Estimates, from a fitted model

ML-estimated elastic constant c12 [GPa]:
hafnium niobium carbide Hf0.83Nb0.17C0.82 110
RbTlO2 69
Ho-Mn-Al compound HoMn2Al 43
samarium tantalum palladium oxide Sm3TaPdO8 110
Ti-Ni compound Ti1.27Ni0.73 110
manganese nickel selenide MnNiSe2 47
aluminum scandium fluoride Al0.4Sc0.6F3 22
Re-Os compound Re0.79Os0.21 (#194) 260
calcium osmium fluoride CaOsF6 4.7
Al0.72Pt0.08Ni6.32W0.88 170
Tm3Ti29Si4B10 78
Mg0.99Mn0.01O2H2 43
ScIrNi 150
praseodymium silicide PrSi3 55
rhenium antimonide Re3Sb7 76
Ti-V compound Ti0.09V0.91 120
V2GaPO9 33
beryllium indium selenide Be5In2Se8 (#216) 40
gadolinium iron nickel boride GdFe3NiB 100
Sn(WO4)2 (#198) 63
Lu-Ti compound LuTi3 66
cadmium bismuth yttrium oxide CdBi1.5Y0.5O4 47
Er12Fe4C11 72
Sm0.2Pr0.8 22
strontium neodymium silver oxide Sr2Nd2Ag4O7 65
V-Ta compound V0.53Ta0.47 130
rhodium tantalum selenide Rh0.04Ta0.96Se2 44
niobium antimonide NbSb 110
PtSDy 80
cesium dysprosium chloride CsDyCl4 11
Zn-Hf-Ti compound Zn2Hf0.37Ti0.63 64
Te0.8S0.2 10